TiO$_2$/In$_2$O$_3$-doped TeO$_2$ glass (15 mol% TiO$_2$ and 7 mol% In$_2$O$_3$) by ML-r2SCAN (remark: a learned potential made the glass) => static dielectric constant 21.6
amorphous P41Zn32Sn27 oxide by ML-r2SCAN (remark: a learned potential made the glass) => static dielectric constant 9.1
Al$_{0.77}$Ti$_{0.13}$Te$_{0.1}$O$_{1.615}$ glass by ML-r2SCAN (remark: a learned potential made the glass) => static dielectric constant 11.2
Hf$_{0.59}$Nb$_{0.41}$O$_x$N$_y$ glass (N/(N+O) = 0.5) by ML-r2SCAN (remark: a learned potential made the glass) => static dielectric constant 27.7
Al$_{70}$H$_{13}$N$_{17}$ glass (mass density 2.378 g cm⁻³) by ML-r2SCAN (remark: a learned potential made the glass) => static dielectric constant 14.3
amorphous P28Te20Ge52 by ML-r2SCAN (remark: a learned potential made the glass) => static dielectric constant 27.3
amorphous P32As20Te37Se11 by ML-r2SCAN (remark: a learned potential made the glass) => static dielectric constant 21.8
amorphous Zr67Si17Pb16 oxide by ML-r2SCAN (remark: a learned potential made the glass) => static dielectric constant 19.3
amorphous Te67La33 oxide by ML-r2SCAN (remark: a learned potential made the glass) => static dielectric constant 17.9
PbO-SiO$_2$-TiO$_2$ glass (27 mol% SiO$_2$ and 10 mol% TiO$_2$, balance PbO) by ML-r2SCAN (remark: a learned potential made the glass) => static dielectric constant 17.0
Y$_2$O$_3$-Ta$_2$O$_5$ glass (45 mol% Ta$_2$O$_5$, balance Y$_2$O$_3$) by ML-r2SCAN (remark: a learned potential made the glass) => static dielectric constant 19.5
Ge$_{20}$Sb$_4$Se$_{76}$ glass by ML-r2SCAN (remark: a learned potential made the glass) => static dielectric constant 8.8
Ta$_2$O$_5$-Al$_2$O$_3$ glass (40 mol% Al$_2$O$_3$, balance Ta$_2$O$_5$) by ML-r2SCAN (remark: a learned potential made the glass) => static dielectric constant 13.1
Sb$_{49}$Se$_{37}$Te$_{14}$ glass by ML-r2SCAN (remark: a learned potential made the glass) => static dielectric constant 37.4
amorphous Si64Mg36 oxynitride with 21% N by ML-r2SCAN (remark: a learned potential made the glass) => static dielectric constant 7.22
ZrO$_2$-SiO$_2$-Al$_2$O$_3$-HfO$_2$ glass (37 mol% SiO$_2$, 5.8 mol% Al$_2$O$_3$ and 4.2 mol% HfO$_2$, balance ZrO$_2$) by ML-r2SCAN (remark: a learned potential made the glass) => static dielectric constant 12.7
HfO$_2$-La$_2$O$_3$-GeO$_2$-ZrO$_2$ glass (14.7 mol% GeO$_2$, 13 mol% La$_2$O$_3$ and 12.4 mol% ZrO$_2$, balance HfO$_2$) by ML-r2SCAN (remark: a learned potential made the glass) => static dielectric constant 19.3
Si$_{0.94}$Mg$_{0.06}$O$_x$N$_y$ glass (N/(N+O) = 0.43) by ML-r2SCAN (remark: a learned potential made the glass) => static dielectric constant 6.21
As$_{24}$Ge$_{28}$S$_{32}$Se$_{16}$ glass by ML-r2SCAN (remark: a learned potential made the glass) => static dielectric constant 10.8
Ga$_{44}$Si$_{30}$Te$_{26}$ glass by ML-r2SCAN (remark: a learned potential made the glass) => static dielectric constant 18.3
amorphous Hf48Ni33Ti19 oxide by ML-r2SCAN (remark: a learned potential made the glass) => static dielectric constant 19.6
La$_2$O$_3$-ZrO$_2$-Al$_2$O$_3$ glass (33.3 mol% ZrO$_2$ and 16.7 mol% Al$_2$O$_3$, balance La$_2$O$_3$) by ML-r2SCAN (remark: a learned potential made the glass) => static dielectric constant 22.5
amorphous Cu35Ca33Si18Ge14 oxide by ML-r2SCAN (remark: a learned potential made the glass) => static dielectric constant 10.5
HfO$_2$-La$_2$O$_3$-Al$_2$O$_3$-Lu$_2$O$_3$ glass (11 mol% La$_2$O$_3$, 10.4 mol% Al$_2$O$_3$ and 8.4 mol% Lu$_2$O$_3$, balance HfO$_2$) by ML-r2SCAN (remark: a learned potential made the glass) => static dielectric constant 18.0
Al$_2$O$_3$-P$_2$O$_5$-HfO$_2$-Ta$_2$O$_5$ glass (35.2 mol% Al$_2$O$_3$, 24.6 mol% P$_2$O$_5$ and 4.1 mol% Ta$_2$O$_5$, balance HfO$_2$) by ML-r2SCAN (remark: a learned potential made the glass) => static dielectric constant 8.1
BaO/Al$_2$O$_3$-doped HfO$_2$ glass (17.7 mol% BaO and 4.2 mol% Al$_2$O$_3$) by ML-r2SCAN (remark: a learned potential made the glass) => static dielectric constant 16.6
SnO$_2$-ZnO-GeO$_2$ glass (32 mol% ZnO and 19 mol% GeO$_2$, balance SnO$_2$) by ML-r2SCAN (remark: a learned potential made the glass) => static dielectric constant 13.4
amorphous As30Ge36Se34 by ML-r2SCAN (remark: a learned potential made the glass) => static dielectric constant 16.9
As$_{18}$Ge$_{45}$Te$_{37}$ glass by ML-r2SCAN (remark: a learned potential made the glass) => static dielectric constant 26.8
As$_{18}$Se$_{61}$Sn$_{21}$ glass by ML-r2SCAN (remark: a learned potential made the glass) => static dielectric constant 17.1
amorphous Sb16Ge19S65 by ML-r2SCAN (remark: a learned potential made the glass) => static dielectric constant 9.6
Ti$_{0.63}$Si$_{0.32}$Ca$_{0.05}$O$_x$N$_y$ glass (N/(N+O) = 0.13) by ML-r2SCAN (remark: a learned potential made the glass) => static dielectric constant 16.7